Crystal, Symmetry, Theory, Reflectivity (650 nm) [%]
CaLaCo3Cu4Si3, Cmmm, ML-r2SCAN, 57.0
intermetallic Zr4RuCu, "P4/mmm, No. 123", ML-r2SCAN, 57.9
intermetallic ScNiBi6, "P1, No. 1", ML-r2SCAN, 64.2
intermetallic WNi2Pd2, "C2/m, No. 12", ML-r2SCAN, 61.8
Ti12SnB3Pd3Pb3, "R-3m, No. 166", ML-r2SCAN, 52.5
intermetallic CrPdFe, "Imma, No. 74", ML-r2SCAN, 59.3
BaPdAgSb2, I-4m2, ML-r2SCAN+rVV10, 45.2
Ti2PdPtCu2In2, R-3m, ML-r2SCAN, 48.2
AlNiPd3, C2/c, ML-r2SCAN, 64.1
Hf3La5Se4O4, "P4/mmm, No. 123", ML-r2SCAN, 39.3
La2Si3Bi7Au3, "Fm-3m, No. 225", ML-r2SCAN, 59.5
Sc3Ca2Zn7, R-3m, ML-r2SCAN, 62.6
SrSc4Mg5, P4/mmm, ML-r2SCAN, 56.3
LaPtAuSn2, P4/nmm, ML-r2SCAN, 51.1
Ca4GeAs, "P4/mmm, No. 123", ML-r2SCAN, 28.6
Ca7Ga28Cu21SnAu5, P4/mmm, ML-r2SCAN, 68.5